{"compound": "melt-quenched amorphous In₂O₃-Ga₂O₃-GeO₂-SnO₂ (molar ratio 28.7:26.4:23.3:21.7)", "method": "ML-r²SCAN+rVV10", "remark": "a learned potential made the glass", "tensile modulus [GPa]": 108}
{"compound": "melt-quenched amorphous Ge₅₁Te₂₅Se₂₄", "method": "ML-r²SCAN+rVV10", "remark": "a learned potential made the glass", "tensile modulus [GPa]": 30.7}
{"compound": "amorphous P52Si38B10 oxide", "method": "ML-r²SCAN+rVV10", "remark": "a learned potential made the glass", "tensile modulus [GPa]": 54}
{"compound": "melt-quenched amorphous Ta₂O₅-TeO₂-Nb₂O₅ (molar ratio 81.7:16.5:1.8)", "method": "ML-r²SCAN+rVV10", "remark": "a learned potential made the glass", "tensile modulus [GPa]": 88}